Surrogate-model predictions

| compound | space group | case | theory | remark | result |
|---|---|---|---|---|---|
| wurtzite GaN | - | Cu-on-Ga substitution adjacent to the Te-on-N substitution | ML-HSE06 | - | energy gain upon Cu_Ga(-2) + Te_N(+1) → Cu_Ga–Te_N(-1) 1.78 eV |
| Hf0.5Zr0.5O2 in hafnia's polar orthorhombic form, with Hf and Zr in alternate (001) planes | - | vacant Hf site paired with a K_i interstitial | ML-predicted HSE06 | - | defect-pair binding energy for v_Hf(-2) + K_i(+1) → v_Hf–K_i(-1) 2.38 eV |
| ZrO2 | - | Ni_int in charge state +1, monoclinic | ML-predicted HSE06 | - | migration barrier 2.47 eV |
| wurtzite ZnO | - | nearest-neighbor pair of Na replacing a Zn atom and Be on the Zn site | estimated HSE06 | shallow levels aren't counted | position of the 0/-1 level above the VBM 0.81 eV |
| germanium | - | Te_Ge-V_Ge pair | estimated HSE06 | - | fixed-charge binding energy for Te_Ge(+2) + v_Ge(-3) → Te_Ge–v_Ge(-1) 2.42 eV |
| zinc-blende GaAs | F-43m | Fe at a site normally held by Ga next to a single P atom replacing Ga | surrogate HSE06 | - | binding energy (positive if they attract) (between neutral defects) 0.83 eV |
| w-AlN | - | lutetium in place of one aluminum atom paired with interstitial cobalt | surrogate HSE06 | shallow levels aren't counted | +2/+1 thermodynamic level (from VBM) 1.64 eV |
| B3 AlAs | - | nearest-neighbour configuration of Li at an interstitial site and a single F atom replacing As | ML-predicted HSE06 | - | neutral-state association energy 1.23 eV |
| α-quartz SiO2 | - | As_Si-O_Si complex | ML-HSE06 | shallow levels aren't counted | ε(-1/-2) above the valence band maximum 5.96 eV |
| α-Al2O3 | - | Ca_Al-Re_Al pair | surrogate HSE06 | - | equilibrium binding energy at mid-gap 0.63 eV |
| In0.5Ga0.5As, with In and Ga in alternate (001) planes (the real alloy is mostly random) | - | Sc occupying one In site in the first coordination shell of an extra F atom between lattice sites | ML-predicted HSE06 | shallow levels aren't counted | ε(+1/-1) above the valence band maximum 0.14 eV |
| 4H-SiC | - | interstitial O as a nearest neighbour of the Pt_Si substitutional defect | ML-predicted HSE06 | shallow levels aren't counted | transition level above valence band (-2/-3) 3.09 eV |
| bulk 2H-WS2 | - | interstitial P atom in the +3 charge state | estimated r2SCAN | - | kinetic barrier to long-range diffusion 1.35 eV |
| bixbyite Y2O3 | - | Fe on Y's site next to Lu on Y's site | surrogate HSE06 | shallow levels aren't counted | distance of the +1/0 level below the conduction band 4.65 eV |
| InGaZnO4 | P2/m | interstitial Pt atoms carrying total charge +1, ordered crystalline | ML-estimated r2SCAN | - | migration barrier 1.16 eV |
| rhombohedral LaAlO3 | - | C_O-H_i complex | ML-estimated HSE06 | - | E_B (neutral) 3.93 eV |
| Ta | - | Sb_Ta–V_Ta pair, bcc | ML-predicted r2SCAN | - | diffusion barrier 1.01 eV |
| o-HfO2 | Pca21 | complex of a N atom occupying an O site and Sc substituting for Hf | ML-estimated HSE06 | shallow levels aren't counted | transition level above valence band (-1/-2) 2.24 eV |
| 2H-MoS2 | P63/mmc | Re replacing a Mo atom next to a Co_i interstitial | estimated HSE06 | shallow levels aren't counted | thermodynamic charge transition level (+2/+1) from the valence band 0.46 eV |
| Si2N2O | Cmc21 | complex of Mg in place of one Si atom and N substituting for O | surrogate HSE06 | - | complex binding energy with E_F at the conduction band's bottom -1.94 eV |
| cubic diamond (C) | - | nearest-neighbor pair of a Li interstitial and a N_C substitution | ML-HSE06 | - | binding energy (positive if they attract) (between neutral defects) 3.65 eV |
| bixbyite In2O3 | - | nearest-neighbor pair of a nitrogen atom at an interstitial site and gallium substituting for oxygen | ML-predicted HSE06 | - | binding energy (attraction positive) for Ga_O(+3) + N_i(+1) → Ga_O–N_i(+4) 1.37 eV |
| rutile TiO2 | P42/mnm | interstitial Cr next to interstitial Fe | ML-estimated HSE06 | - | energy gain upon Cr_i(+2) + Fe_i(+2) → Cr_i–Fe_i(+4) 0.25 eV |
| fluorite CaF2 | - | As in interstitial configuration with charge +5 | ML-r2SCAN | - | migration energy 2.62 eV |